Estimates for ideal, clean interfaces

| Compound | Method | Remark | Work of separation [J/m²] |
|---|---|---|---|
| Fm-3m TiN(100) on Fm-3m LiI(100) | surrogate r2SCAN+rVV10 | this method failed a lab check: work of separation | 0.46 |
| Imma SiB3(010) on Fm-3m BaF2(110) | surrogate r2SCAN+rVV10 | - | 0.97 |
| film of orthorhombic ZrPtGe (100) on cubic Li (100) | surrogate r2SCAN+rVV10 | - | 2.46 |
| film of orthorhombic BaCl₂ (100) on cubic PbTe (100) | surrogate r2SCAN+rVV10 | - | 0.46 |
| film of orthorhombic Cs₂Se₃ (110) on rhombohedral KDyS₂ (0001) | surrogate r2SCAN+rVV10 | - | 0.4 |
| film of tetragonal IrO₂ (100) on orthorhombic BiTaO₄ (010) | surrogate r2SCAN+rVV10 | this method failed a lab check: work of separation | 0.63 |
| Fm-3m Cu(100) on Fm-3m RbBr(100) | surrogate r2SCAN+rVV10 | this method failed a lab check: work of separation | 0.38 |
| Fm-3m LaS(100) on Fm-3m Mg2Sn(111) | surrogate r2SCAN+rVV10 | this method failed a lab check: work of separation | 1.03 |
| film of cubic SrTl (110) on orthorhombic ZrSi₂ (021) | surrogate r2SCAN+rVV10 | - | 1.61 |
| film of hexagonal Zr (101̄0) on hexagonal MoC (101̄0) | surrogate r2SCAN+rVV10 | - | 5.39 |
| film of orthorhombic SrCaGe (100) on orthorhombic Sr₂Sn (001) | surrogate r2SCAN+rVV10 | - | 0.85 |
| film of cubic Rh₂P (110) on orthorhombic LaGaO₃ (001) | surrogate r2SCAN+rVV10 | this method failed a lab check: work of separation | 1.36 |
| film of tetragonal HfH₂ (101) on orthorhombic GeSe (100) | surrogate r2SCAN+rVV10 | this method failed a lab check: work of separation | 1.22 |
| Fm-3m PtIn2(111) on P6/mmm SrAg5(0001) | surrogate r2SCAN+rVV10 | - | 1.6 |
| Pm-3m TbHg(100) on Fm-3m ThGe(100) | surrogate r2SCAN+rVV10 | - | 2.06 |
| film of rhombohedral LaCuO₃ (112̄0) on orthorhombic Cu₂SnTe₃ (010) | surrogate r2SCAN+rVV10 | - | 0.82 |